Y4Sc8Si6Ge15 in Cm | ML-r²SCAN | interband ε2 (1.5 eV) 29.0
SrCu5 in P6/mmm, hexagonal | ML-r²SCAN | highest plasma frequency 7.24 eV
PdGe (palladium monogermanide) in Pnma, orthorhombic | ML-r²SCAN | widest phonon gap 0 cm-1
Y6PaH4S9 in P-1, triclinic | ML-r²SCAN | states at Fermi level 0.109 per eV per atom
Sr5TaSi6 in Immm, orthorhombic | ML-r²SCAN | colour CIELAB (L*) 70.7
InS (indium monosulfide) in R-3m, rhombohedral | ML-r2SCAN+rVV10 | Debye temperature of the mean phonon frequency 342 K
Sc4CNS2 in P-3m1, trigonal | ML-r²SCAN | hydrostatic bulk modulus 139 GPa
C28H24CoN4O10 in P-1, triclinic | ML-r2SCAN+rVV10 | elastic constant (C33) 46 GPa
Rb2Ge3P3 in C2/m, monoclinic | ML-r2SCAN+rVV10 and r2SCAN | electron polaron mass 0.81 m_e
CoRhCa in I-4m2 | ML-vdW-DF-cx | volume 17.8 Å³/atom
La6SbAs5 in C2/m, monoclinic | ML-r2SCAN+rVV10 | longitudinal sound speed 4.55 km/s
Ba2VSe4 in P4_2/n, tetragonal | ML-r2SCAN and r2SCAN+rVV10 | highest polar longitudinal frequency 365 cm-1